Estimates for ideal, clean interfaces

| Compound | Method | Work of separation [J/m²] |
|---|---|---|
| BaPbO3(121)/PbSe(110) interface | ML-predicted r²SCAN+rVV10 | 1.05 |